Neural-network predictions for known or invented materials (not simulated directly)

Compound & Space group & Method & Predicted onset above band gap [eV] \\
\hline
Ga2TeS4 & I4/m & ML-r²SCAN shifted to the HSE06 gap & 0.383 \\
BiYSe3 & P2_1/m, No. 11 & ML-r²SCAN+rVV10 shifted to the HSE06 gap & 0.342 \\
Cu2Sn2H3S3BrO3 & C2/m, No. 12 & ML-r²SCAN shifted to the HSE06 gap & 0.199 \\
C8H8Cl4As4Pt & Cmce, No. 64 & ML-r²SCAN+rVV10 shifted to the HSE06 gap & 0.124 \\
(La2H6)(BF4)2 & Pc, No. 7 & ML-r²SCAN+rVV10 shifted to the HSE06 gap & 0.078 \\
BiCrO4F & C2/m, No. 12 & ML-r²SCAN shifted to the HSE06 gap & 0.153 \\
KCoIrCl4F2 & P2, No. 3 & ML-r²SCAN+U shifted to the HSE06 gap & 0.185 \\
TlCl3 & C2/m, No. 12 & ML-r²SCAN+rVV10 shifted to the HSE06 gap & 0.181 \\
KSrYBr6 & P-31c, No. 163 & ML-r²SCAN+rVV10 shifted to the HSE06 gap & 0.072 \\
Li2SrBa(PO4)2 & P2_1/c, No. 14 & ML-r²SCAN shifted to the HSE06 gap & 0.670 \\
K2CuCdF6 & I4/mmm, No. 139 & ML-r²SCAN shifted to the HSE06 gap & 0.198 \\
Hg7Rh(BO3)6 & R-3, No. 148 & ML-r²SCAN shifted to the HSE06 gap & 0.181 \\
Y3Cr2O8 & C2/m, No. 12 & ML-r²SCAN+U shifted to the HSE06 gap & 0.079 \\
CeLaH2Br4 & P-6m2, No. 187 & ML-r²SCAN+rVV10 shifted to the HSE06 gap & 0.120 \\
TaMoO4F & C2/m, No. 12 & ML-r²SCAN+U shifted to the HSE06 gap & 0.430 \\
Rb2CoPdO4 & Amm2, No. 38 & ML-r²SCAN+U shifted to the HSE06 gap & 0.015 \\
FrSr5CaCuTe6S6 & Pm, No. 6 & ML-r²SCAN+rVV10 shifted to the HSE06 gap & 0.679 \\
BaCa(OH)2Br2 & P3m1, No. 156 & ML-r²SCAN shifted to the HSE06 gap & 0.099 \\
RaLuCoO4 & I4mm, No. 107 & ML-r²SCAN+U shifted to the HSE06 gap & 0.224 \\
LaIn5O9 & Pmn2_1, No. 31 & ML-r²SCAN shifted to the HSE06 gap & 0.517 \\
Hg(VO)2(AsO4)2 & P2_12_12_1, No. 19 & ML-r²SCAN+U shifted to the HSE06 gap & 0.102 \\
Hg(OH)F & P2_12_12_1, No. 19 & ML-r²SCAN shifted to the HSE06 gap+SOC & 0.691 \\
Y2La4S9 & Pca2_1, No. 29 & ML-r²SCAN shifted to the HSE06 gap+SOC & 0.627 \\
Ac4BaO7 & C2/m, No. 12 & ML-r²SCAN shifted to the HSE06 gap & 0.565 \\